Estimates, from a fitted model

For each compound: ML-estimated average volume per atom [Å³ per atom]; ML-estimated incompressibility [GPa]
AgCa2Si3HO9: 12.08 94
FeHf₂NaCl₁₁: 25.7 19.1
Rb₀.₃Cs₁.₇HfMo₃O₁₂: 18.74 31.4
W₂BiGdO₉: 13.88 100
Sr₀.₅₉Ca₀.₄₁Cr₂O₄: 11.24 147
Zn₂Tl₂S₃O₁₂: 14.09 37.7
orthorhombic Hg₃C₂N₄F₂ (Pca2₁): 15.55 33.6
Be1.5Zn0.5Nb: 12.30 169